Values estimated by a neural network for real and hypothetical materials

* sodium(110) in contact with zirconium silicate (101) (zircon structure): ML-r2SCAN+rVV10 with HSE06 band edges n-type Schottky barrier height 1.65 eV
* TbYIn₁₀GaIr (P4/mmm): ML-DFT-r2SCAN plasma energy ħω_p 5.10 eV
* aluminum arsenide/InAlP (In content 87.5%), pseudomorphic on InP(110): ML-HSE06 + SOC (remark: this method failed a lab check) conduction band offset (In₀.₈₇₅Al₀.₁₂₅P relative to AlAs) -0.32 eV
* amorphous Ta52Ni48 oxide: ML-r2SCAN+rVV10 (remark: a learned potential made the glass) mass density (ρ) 7.30 g/cm^3
* Hf₇MoO₁₆ (P1), neutral point defect Vac_O, oxygen-rich environment: ML-DFT-r2SCAN E_f 5.57 eV
* glassy 31.6Ta₂O₅-43.4WO₃-25TiO₂ (mol%): ML-r2SCAN with HSE06's shift (remark: a learned potential made the glass; this method failed a lab check) predicted Tauc-plot optical bandgap 4.13 eV
* Ni host with Si solute at T = 600 K: ML-DFT-r2SCAN grain boundary segregation free energy -0.40 eV
* Ti₂ZrS (Pnma): ML-DFT-r2SCAN plasma energy ħω_p 2.04 eV